Estimates for ideal, clean interfaces

Na(111) on Li(111); ML-predicted r2SCAN+rVV10; work of separation: 0.68 J/m²
ThNi₂(0001) on LaCd(111); ML-predicted r2SCAN+rVV10; work of separation: 3.21 J/m²
P63/mmc Sr(10-10) on Pnnm CaBr2(100); ML-predicted r2SCAN+rVV10 (remark: this method failed a lab check: work of separation); work of separation: 0.44 J/m²
KMgH₃(100) on PdS₂(001); ML-predicted r2SCAN+rVV10; work of separation: 0.26 J/m²
P21/m TaS3(10-2) on R-3m NaYS2(0001); ML-predicted r2SCAN+rVV10 (remark: this method failed a lab check: work of separation); work of separation: 0.31 J/m²
I4/mmm Pa(101) on Fm-3m Co2MnSi(111); ML-predicted r2SCAN+rVV10; work of separation: 4.89 J/m²
P63/mmc Mg(10-10) on Cmce FeSi2(110); ML-predicted r2SCAN+rVV10 (remark: this method failed a lab check: work of separation); work of separation: 2.02 J/m²
PdSb₂(111) on HfW₂(111); ML-predicted r2SCAN+rVV10; work of separation: 4.23 J/m²
TaAs(103) on InNbO₄(010); ML-predicted r2SCAN+rVV10 (remark: this method failed a lab check: work of separation); work of separation: 0.91 J/m²
Ti₂GaC(101̄0) on ScAuSn(110); ML-predicted r2SCAN+rVV10 (remark: this method failed a lab check: work of separation); work of separation: 1.82 J/m²
Fm-3m LaBi(100) on R-3m Ba2NF(01-12); ML-predicted r2SCAN+rVV10 (remark: this method failed a lab check: work of separation); work of separation: 0.4 J/m²
Cu₂SnTe₃(101) on NaLuS₂(0001); ML-predicted r2SCAN+rVV10 (remark: this method failed a lab check: work of separation); work of separation: 0.5 J/m²
Fm-3m Cu(100) on R-3m Bi2Te2Se(0001); ML-predicted r2SCAN+rVV10 (remark: this method failed a lab check: work of separation); work of separation: 1.05 J/m²
Pd₃S(111) on ScGe(010); ML-predicted r2SCAN+rVV10; work of separation: 3.16 J/m²
P4/mmm BaNb4O6(001) on P4/nmm BaHBr(001); ML-predicted r2SCAN+rVV10 (remark: this method failed a lab check: work of separation); work of separation: 0.41 J/m²
I41/amd Sn(110) on P4/mbm V3B2(100); ML-predicted r2SCAN+rVV10; work of separation: 3.08 J/m²
Ba₃In₂O₆(001) on BiOF(001); ML-predicted r2SCAN+rVV10; work of separation: 0.55 J/m²
AlB2-type YSi₂(101̄1) on Sn(100); ML-predicted r2SCAN+rVV10; work of separation: 1.18 J/m²
RuAl(110) on SrMg₂As₂(101̄1); ML-predicted r2SCAN+rVV10 (remark: this method failed a lab check: work of separation); work of separation: 1.55 J/m²
Cu(111) on Si(111); ML-predicted r2SCAN+rVV10 (remark: this method failed a lab check: work of separation); work of separation: 3.04 J/m²
Cs₂HgO₂(110) on Ca₃Ti₂O₇(100); ML-predicted r2SCAN+rVV10; work of separation: 0.56 J/m²
ThRh₃(111) on TiRu(100); ML-predicted r2SCAN+rVV10; work of separation: 4.4 J/m²
Mo₃Ga(111) on CrGeTe₃(0001); ML-predicted r2SCAN+rVV10 (remark: this method failed a lab check: work of separation); work of separation: 2.18 J/m²
PdCoO₂(0001) on V₂O₅(001); ML-predicted r2SCAN+rVV10 (remark: this method failed a lab check: work of separation); work of separation: 1.45 J/m²
Fm-3m CaO(100) on Cmcm DyCl3(021); ML-predicted r2SCAN+rVV10; work of separation: 0.41 J/m²
CaI₂(0001) on CaIn₂P₂(0001); ML-predicted r2SCAN+rVV10; work of separation: 0.28 J/m²
Nb₃Pt(110) on Y₂O₃(110); ML-predicted r2SCAN+rVV10 (remark: this method failed a lab check: work of separation); work of separation: 2.21 J/m²
Y(0001)/TiSi-terminated Ti₅Si₃(101̄1); ML-predicted r2SCAN+rVV10 (remark: this method has passed no lab check, and failed one on pairs that react); work of separation: 2.89 J/m²
Ni₃P(110) on FeAs₂(101); ML-predicted r2SCAN+rVV10 (remark: this method failed a lab check: work of separation); work of separation: 2.18 J/m²
NiSb(101̄0) on PdS(101); ML-predicted r2SCAN+rVV10 (remark: this method failed a lab check: work of separation); work of separation: 1.39 J/m²
I4/mmm NbPd3(112) on Fm-3m Pt(110); ML-predicted r2SCAN+rVV10; work of separation: 4.36 J/m²
P-3m1 Co2AlSi2(01-11) on Pnma NdScO3(101); ML-predicted r2SCAN+rVV10 (remark: this method failed a lab check: work of separation); work of separation: 1.58 J/m²